Calculated results with some random noise added

## bixbyite In2O3 (Ia-3), nearest-neighbor pair of Si on the In site and Hf at an In site
approximate HSE06 results
fixed-charge binding energy for Hf_In(+1) + Si_In(+1) → Hf_In–Si_In(+2): -0.35 eV

## Hf0.5Zr0.5O2 in hafnia's polar orthorhombic form, with Hf and Zr in alternate (001) planes, C on O's site next to Mg on Hf's site
approximate HSE06 results
stabilization energy of the pair in C_O(+1) + Mg_Hf(-2) → C_O–Mg_Hf(-1): 0.61 eV

## monoclinic ZrO2 (P21/c), Nb on Zr's site next to interstitial O
approximate HSE06 results
remark: Nb_Zr–O_i(-3) is lower with its parts further apart; the host may rearrange around Nb_Zr–O_i(-3)
binding energy of the complex formed via Nb_Zr(-1) + O_i(-2) → Nb_Zr–O_i(-3): -0.11 eV

## zinc-blende ZnS (F-43m), substitutional silver on the zinc sublattice paired with aluminum in place of one zinc atom
approximate HSE06 results
binding energy (positive if they attract) (Ag_Zn(0) + Al_Zn(+1) → Ag_Zn–Al_Zn(+1)): 0.4 eV

## silicon, Al substituting for Si adjacent to an interstitial Cu atom
approximate HSE06 results
energy released by the reaction Al_Si(-1) + Cu_i(+1) → Al_Si–Cu_i(0): 0.97 eV

## 4H-SiC, Cl on the C sublattice and the Al-on-Si substitution on neighbouring sites
approximate HSE06 results
stabilization energy of the pair in Al_Si(-1) + Cl_C(0) → Al_Si–Cl_C(-1): 0.77 eV

## fluorite CaF2, La on Ca's site next to interstitial H
approximate HSE06 results
remark: La_Ca–H_i(+2) is lower with its parts further apart
energy lowering upon pairing, La_Ca(+1) + H_i(+1) → La_Ca–H_i(+2): -1.08 eV

## monoclinic HfO2, complex of In at a Hf site and an O vacancy
approximate HSE06 results
complex binding energy with E_F at the conduction band's bottom: 1.62 eV

## cubic Sc2O3 (Ia-3), Si on Sc's site next to a vacancy of Sc
approximate HSE06 results
pair binding energy (Si_Sc(-1) + v_Sc(-3) → Si_Sc–v_Sc(-4)): -0.63 eV

## α-quartz SiO2, F on O's site next to interstitial H
approximate HSE06 results
remark: the host may rearrange around F_O(0)
binding energy with pair and constituents neutral: 3.87 eV

## hexagonal La2O3 (P-3m1), nearest-neighbour pair of a single Al atom replacing La and the N-on-O substitution
approximate HSE06 results
remark: the host may rearrange around N_O(+2)
binding energy for Al_La(0) + N_O(+2) → Al_La–N_O(+2): 0.87 eV

## wurtzite ZnO (P63mc), Li at an interstitial site with the N_O substitutional defect as its nearest neighbour
approximate HSE06 results
binding energy of the complex formed via N_O(-1) + Li_i(+1) → N_O–Li_i(0): 0.55 eV